{"formula": "calcium peroxide (CaO₂)", "sg": "Pa3̄", "case": "(1 0 0) facet", "xc": "ML-r²SCAN+rVV10", "ionization energy [eV]": 4.6}
{"formula": "Li2SiSe2S", "sg": "Cmc21", "case": "(010) surface", "xc": "ML-r²SCAN+rVV10", "ionization energy [eV]": 6.0}
{"formula": "CuCdGaTe3", "sg": "C2221", "case": "(011) surface", "xc": "ML-r2SCAN", "ionization energy [eV]": 5.0}
{"formula": "(1 0 2)-oriented AgGe₂InS₄ surface", "sg": "I4̄2m", "xc": "ML-r²SCAN+rVV10", "ionization energy [eV]": 5.4}
{"formula": "(1 1 0)-oriented Mg₂SrF₆ surface", "sg": "P4₂/mnm", "xc": "ML-r2SCAN", "ionization energy [eV]": 8.5}
{"formula": "magnesium ditelluride (MgTe₂)", "sg": "Pnnm", "case": "(1 0 1) facet", "xc": "ML-r2SCAN", "ionization energy [eV]": 5.3}
{"formula": "Gd211 (BaGd₂CuO₅)", "sg": "P4/mbm", "case": "(1 0 1) facet", "xc": "ML-r2SCAN", "ionization energy [eV]": 3.9}
{"formula": "(101̄7)-oriented C₁₈H₄₈GeSi₃Sn surface", "sg": "R3", "xc": "ML-r2SCAN", "ionization energy [eV]": 5.1}
{"formula": "indium oxide (In₂O₃)", "sg": "C2/m", "case": "(0 1 0) facet", "xc": "ML-r²SCAN+rVV10", "ionization energy [eV]": 6.3}
{"formula": "(1 1 0)-oriented BAlCrO₄ surface", "sg": "Imma", "xc": "ML-r2SCAN", "ionization energy [eV]": 4.3}
{"formula": "(0 3 1)-oriented Zn₂GeSiP₄ surface", "sg": "Pmn2₁", "xc": "ML-r2SCAN", "ionization energy [eV]": 5.4}
{"formula": "CaMgBe4P4", "sg": "P1", "case": "(10-1) surface", "xc": "ML-r2SCAN", "ionization energy [eV]": 4.3}
{"formula": "(1 1 0)-oriented ScTeCl surface", "sg": "P2₁3", "xc": "ML-r²SCAN+D4", "ionization energy [eV]": 6.1}
{"formula": "(0 1 0)-oriented Be₂Y₂O₅ surface", "sg": "C2/c", "xc": "ML-r2SCAN", "ionization energy [eV]": 5.7}
{"formula": "Na2GeP2", "sg": "P21/c", "case": "(11-1) surface", "xc": "ML-r2SCAN", "ionization energy [eV]": 3.9}
{"formula": "(1 1 0)-oriented half-Heusler PbAuSc surface", "xc": "ML-r2SCAN", "ionization energy [eV]": 4.1}
{"formula": "(1 0 1)-oriented AlMg₂CuTe₄ surface", "sg": "P1", "xc": "ML-r²SCAN+rVV10", "ionization energy [eV]": 5.3}
{"formula": "beryllium selenide (BeSe)", "sg": "P6₃mc", "case": "(101̄0) facet", "xc": "ML-r2SCAN", "ionization energy [eV]": 6.2}
{"formula": "(3 1 1)-oriented C₂SnO₆ surface", "sg": "Pbcn", "xc": "ML-r2SCAN", "ionization energy [eV]": 7.7}
{"formula": "(1 0 0)-oriented CdHo₂O₄ surface", "sg": "Ama2", "xc": "ML-r2SCAN", "remark": "4f levels left out", "ionization energy [eV]": 5.8}
{"formula": "gadolinium vanadate (GdVO₄)", "sg": "P2₁/c", "case": "(1 1 0) facet", "xc": "ML-r2SCAN", "ionization energy [eV]": 7.7}
{"formula": "(0 1 0)-oriented RbMgAsO₄·H₂O surface", "sg": "Pmn2₁", "xc": "ML-r²SCAN+rVV10", "ionization energy [eV]": 5.1}
{"formula": "(1 1 1)-oriented Ca₂SrN₂ surface", "sg": "Ibca", "xc": "ML-r²SCAN+U", "ionization energy [eV]": 2.1}
{"formula": "(0 1 1)-oriented Bi₇IrP₈O₃₂ surface", "sg": "P1", "xc": "ML-r²SCAN+rVV10", "ionization energy [eV]": 5.9}
{"formula": "AlSb3O6", "sg": "Cmc21", "case": "(010) surface", "xc": "ML-r2SCAN", "ionization energy [eV]": 6.3}
{"formula": "zirconyl nitrate (ZrO(NO₃)₂)", "sg": "P1̄", "case": "(0 1 1̄) facet", "xc": "ML-r²SCAN+rVV10", "ionization energy [eV]": 8.5}
{"formula": "(011̄2)-oriented HfMg₂ZnLi₂N₄ surface", "sg": "P3̄m1", "xc": "ML-r²SCAN+rVV10", "ionization energy [eV]": 3.5}
{"formula": "Hf7Sn(CN2)16", "sg": "C2", "case": "(001) surface", "xc": "ML-r2SCAN", "ionization energy [eV]": 6.4}
{"formula": "ZnGaAl2GeN5", "sg": "P21", "case": "(10-3) surface", "xc": "ML-r2SCAN", "ionization energy [eV]": 5.7}
{"formula": "Ga5Sn3As7P2", "sg": "Aea2", "case": "(117) surface", "xc": "ML-r²SCAN+rVV10", "ionization energy [eV]": 5.2}
{"formula": "cesium telluride (Cs₂Te)", "sg": "I4/mcm", "case": "(2 1 1) facet", "xc": "ML-r²SCAN+rVV10", "ionization energy [eV]": 2.9}
{"formula": "(101̄1)-oriented C₉H₁₈S₂Te surface", "sg": "P3̄m1", "xc": "ML-r²SCAN+rVV10", "ionization energy [eV]": 4.5}